Estimates, from a fitted model

# ML-estimated band gap energy [electron-volts]; ML-estimated fusion temperature [K]; ML-estimated total thermal conductivity [W/(m K)]
Sr2.85Ca0.15Sb2 is 1.26, 1606, 1.0
GaS0.04P0.96 is 2.23, 1614, 38
SiAs3N2F13 is 6.01, 375, 1.1
CeZn3As3 is 0.33, 1417, 2.5
Pbca PdSeO is 0.92, 1000, 12
Zn0.8749Ge0.0761Cu0.0141S is 2.96, 1561, 4.2
Li6MgO4 is 6.78, 1594, 9
ScAg(SbS3)2 is 1.39, 989, 0.9
Tb2H4S3O12 is 6.91, 909, 1.8
CrSbSe4 is 0.56, 994, 1.6
CsEuAlS3O12 is 3.05, 1076, 2.9
P21/c ZrAs2Rb4O9 is 4.93, 1426, 1.3
Ba(YSe2)2 is 2.29, 1822, 1.5
Nb3Tl3Ge2O13 is 3.26, 1265, 1.2
CsZn2AlBr2O3 is 5.75, 1215, 1.7
Cd0.85Ni0.15S is 2.03, 1330, 2.1
Ba2LaTaO6 is 4.48, 2558, 1.8
Tb4Ti(SO)4 is 0.97, 1914, 1.7
TaPO4 is 3.66, 1430, 3.9
BaGeS2O is 3.69, 1299, 1.4
Ca0.46Tb1.54CoO4 is 2.17, 1991, 2.2
Ce2S0.9Se2.1 is 1.52, 1958, 1.3
Cu4P1.94As0.06O is 1.10, 1144, 4.5
Fe0.0997SeSn0.8973 is 0.67, 939, 0.9
BaPdSe1.6S0.4O6 is 2.66, 1032, 1.9
Lu4.25Gd0.75Ru2O12 is 1.21, 2050, 2.5
Sc2B(VO4)3 is 3.20, 1565, 4.5
RbZnAs is 1.16, 1172, 3.2
NdY3S6 is 2.33, 1875, 1.7
NaInS0.44Se1.56 is 2.64, 1103, 1.1
CoSbAs is 0.33, 1285, 7.8
Rb2Te2S3O16 is 3.41, 814, 1.7